# Machine-learning estimates for possibly hypothetical materials (not simulated directly)

## a-Al73C17O10 (density 2.451 g/cm³)
ML-r2SCAN+rVV10 results
remark: a learned potential made the glass
Young's modulus: 146 GPa

## Co8Al in I4/mmm
ML-DFT (PBEsol) results
intrinsic resistivity at 300 K: 6 uOhm cm

## RbSi7Au14S23 in Cmmm, No. 65
ML-r2SCAN+rVV10 results
bulk elastic modulus: 28 GPa

## LaSi/4H-SiC(0001)
ML-r2SCAN with HSE06 band edges results
remark: this method failed a lab check
Schottky barrier height for electrons: 1.0 eV

## CaIrGa5 in P4/mmm, No. 123
ML-DFT (r2SCAN) results
G: 49 GPa

## a-SiO2–P2O5–CaO–La2O3 (51.9 mol% SiO2, 13.6 mol% P2O5, 24.7 mol% CaO, 9.9 mol% La2O3)
ML-r2SCAN with HSE06's shift results
remark: a learned potential made the glass; this method failed a lab check
estimated Tauc bandgap Eg: 6.7 eV

## BiSe4S in P2/m, No. 10
ML-DFT (r2SCAN) results
E_f: 0.0 eV atom⁻¹

## crystalline Ir3MnC4/HfSiO4, interfacial oxygen 2 nm⁻²
ML-DFT (r2SCAN) results
remark: a learned potential made the glass; this method failed a lab check
EWF: 5.2 eV

## BaAsSe3 in Pna21
ML-r2SCAN+rVV10 results
E_f: -1.0 eV atom⁻¹

## Mn3Zn in Pm-3n, No. 223, (111) surface
ML-DFT (PBEsol) results
electron work function: 4.3 eV

## WS2(0001) with an Ir(100) overlayer
ML-r2SCAN+rVV10 with HSE06 band edges results
remark: this method failed a lab check
Schottky barrier height for electrons: 0.8 eV

## C26H20N2O4Bi4 in P-1, No. 2
ML-r2SCAN+rVV10 results
effective mass of a hole (m*h): 4 m_e

## two-layer Zr5P2Te4 slab
ML-r2SCAN+rVV10 results
remark: this method failed a lab check
work of separation W_sep: 0.38 J/m^2

## Zn(0001) on NbSi2(11−21) (C40 structure)
ML-r2SCAN+rVV10 results
remark: this method failed a lab check
W_sep: 2.0 J/m^2

## Pn-3m Ag2O(110) on Ia-3 Dy2O3(110)
ML-r2SCAN+rVV10 results
remark: this method failed a lab check
W_sep: 1.6 J/m^2

## CoRu9Ga2 in P4/mmm
ML-DFT (r2SCAN) results
G: 115 GPa

## Hf2Pd/c-BN(001)
ML-r2SCAN with HSE06 band edges results
remark: this method failed a lab check
Schottky barrier height for electrons: 3.0 eV

## TiS3(001)/TiNiSn(110)
ML-r2SCAN+rVV10 with HSE06 band edges results
valence band offset Ev(TiS3) − Ev(TiNiSn): 0.0 eV

## Pt in Fm-3m, dilute Cr solute
ML-DFT (r2SCAN) results
ΔH_sol (elemental solute reference): -1.5 eV

## a-HfO2–B2O3 (82.4 mol% HfO2, 17.6 mol% B2O3)
ML-DFT (r2SCAN) results
remark: a learned potential made the glass
static dielectric constant ε0: 14

## NaSbN2 in I-42d, No. 122
ML-DFT (r2SCAN) results
bulk elastic modulus: 75 GPa

## a-Se91S5Al4
ML-DFT (r2SCAN) results
remark: a learned potential made the glass
static dielectric constant ε0: 8

## a-SiO2-Y2O3 (molar ratio 87:13)
ML-DFT (r2SCAN) results
remark: a learned potential made the glass
static dielectric constant ε0: 6.5

## GeTeS in P-1
ML-r2SCAN+rVV10 results
average lattice thermal conductivity κL at 300 K without isotope scattering (Boltzmann transport equation, r2SCAN): 1.9 W/(m·K)

## AgLaOS(001) with a NiB(010) overlayer
ML-r2SCAN+rVV10 with HSE06 band edges results
remark: this method failed a lab check
Schottky barrier height for electrons: 1.8 eV

## Cu15RhB16S32 in C2/c, No. 15
ML-DFT (r2SCAN) results
effective mass of electrons: 2.7 m_e

## Sr2Pd in P2/c, No. 13, (10-1) surface
ML-DFT (r2SCAN) results
surface energy: 0.5 J/m^2

## AuSn(10-10) grown on Th(111)
ML-r2SCAN+rVV10 results
remark: this method failed a lab check
W_sep: 2.4 J/m^2

## K2GeTe4 in Pnma, No. 62, Te_{Ge} center
ML-r2SCAN with HSE06 band edges results
remark: further charges may be stable
(0/−1) defect level above the top of the valence band: 1.0 eV

## BaSrSi4 in C2221
ML-DFT (r2SCAN) results
bulk elastic modulus: 53 GPa

## Sn/GaN(0001)
ML-DFT (r2SCAN) results
interface energy E_int: 1.1 J/m^2

## Cs4Zr2BeZnSe8 in C2, No. 5
ML-r2SCAN+rVV10 results
E_f: -1.4 eV atom⁻¹